Compound  Method  Interfacial energy γ [J/m^2]
NiP on Si(111), with segregated Y  ML-r2SCAN  0.29
Mo2B on InGaP2(001)  ML-r2SCAN  1.02
Ti2AlN contact to AlP(001)  ML-r2SCAN  -0.08
Er5Ga3 contact to GaP(001)  ML-r2SCAN  -1.12
Lu5Si3 contact to Si(111), with Ge segregated at the interface  ML-r2SCAN  0.58
Zr contact to Ga2AsP(110)  ML-r2SCAN  -1.88
PdGa contact to F-terminated diamond(001)  ML-r2SCAN  -2.97
TiSi2 on AlGaN2(000-1)  ML-r2SCAN  0.75
Nb3In contact to 3C-SiC(001)  ML-r2SCAN  1.68
Y5Sn3 contact to O-terminated diamond(001)  ML-r2SCAN  -5.39
RhGe contact to diamond(001)  ML-r2SCAN  4.25
Pt3Si contact to AlGaN2(000-1)  ML-r2SCAN  1.26
ScAu contact to GaN(10-10)  ML-r2SCAN  -0.72
Cr3Si contact to CdSe(10-10)  ML-r2SCAN  1.89
Nb5Si3 contact to c-BN(001)  ML-r2SCAN  4.26
Hf on 4H-SiC(000-1)  ML-r2SCAN  -0.47
TiGa3 on AlN(0001)  ML-r2SCAN  1.79
YRh contact to GaSb(001)  ML-r2SCAN  -0.19
ScNi contact to InGaAs2(001)  ML-r2SCAN  -0.61
Pt3Zn on ZnO(10-10)  ML-r2SCAN  1.33
Sb contact to H-terminated diamond(110)  ML-r2SCAN  -0.46
La2Ni3 on AlGaAs2(001)  ML-r2SCAN  -1.66
TaSn2 contact to CdS(10-10)  ML-r2SCAN  0.67
CrB contact to α-Ga2O3(0001)  ML-r2SCAN  1.34
TaSn2 on Ge(001)  ML-r2SCAN  0.87
IrO2 on Ga2AsSb(001)  ML-r2SCAN  -1.82
RuAl contact to ZnO(0001)  ML-r2SCAN  -0.36
Ni2Si contact to AlGaN2(000-1)  ML-r2SCAN  2.22
Zr6FeAl2 contact to InAs(001)  ML-r2SCAN  -0.59
TaGe2 contact to AlSb(001)  ML-r2SCAN  1.27
Ta3B4 on GaAs(110)  ML-r2SCAN  1.71
K contact to c-BN(001)  ML-r2SCAN  4.19